Estimates, from a fitted model

For each compound: ML-estimated shear modulus [GPa]; ML-estimated bulk modulus [gigapascals]
Ti<sub>2</sub>AlC<sub>0.45</sub>N<sub>0.55</sub> 122 158
Mn<sub>0.81</sub>Al<sub>0.19</sub>Ni<sub>3</sub> intermetallic 81 171
Ti<sub>0.6</sub>Ni<sub>0.4</sub>Tm<sub>0.98</sub> intermetallic 25.4 70
NaGaSi 22.5 38.4
H<sub>0.1</sub>Ta<sub>0.9</sub>C<sub>0.98</sub> 221 325
GePS 18.1 22.2
dysprosium zirconium oxide Dy<sub>2</sub>Zr<sub>2</sub>O<sub>7</sub> 92 169
tantalum zirconium carbide Ta<sub>0.99</sub>Zr<sub>0.01</sub>C<sub>0.97</sub> 220 344
KH<sub>6</sub>As 7.2 9.8
lanthanum praseodymium aluminum germanide La<sub>0.04</sub>Pr<sub>0.96</sub>AlGe 53 81
C<sub>2</sub>O<sub>3</sub> 7.4 12.9
manganese nitride MnN<sub>2</sub> 57 104
niobium nitride Nb<sub>5</sub>N<sub>7</sub> 167 282
Sn4Pt3 38.9 124
NaEu(FeAs)<sub>4</sub> (P4/mmm, No. 123) 34.7 56
Yb2Cr2CdCO9 66 155
Cr4As2O 60 110
EuCl<sub>9</sub>N (P6<sub>3</sub>/mmc, No. 194) 5.3 11.5
ZnCo0.8Ni0.2O2 58 161
Cu<sub>2</sub>Ga<sub>0.06</sub>Ge<sub>0.94</sub>Se<sub>3</sub> 21.9 47.7
cadmium silicide Cd<sub>2</sub>Si 33.3 63
titanium gold aluminum carbide Ti<sub>2.37</sub>Au<sub>0.63</sub>Al<sub>1.1</sub>C<sub>1.8</sub> 106 168
Mg<sub>0.3</sub>Pd<sub>0.7</sub> intermetallic 45.4 134
AgCo intermetallic 43.0 126
La2In2Cu4Ge2Mo 47.1 96
Ti<sub>2</sub>Rh intermetallic 47.6 168
erbium praseodymium silicide Er<sub>0.99</sub>Pr<sub>0.01</sub>Si<sub>1.67</sub> 59 96
FeSiCu<sub>2</sub> 78 159
beryllium zirconium nickel antimonide BeZrNi<sub>2</sub>Sb<sub>2</sub> 64 115
manganese beryllium bromide MnBeBr<sub>4</sub> 8.5 17.1
ScCoNi intermetallic 54 137
YMn2Al20 52 93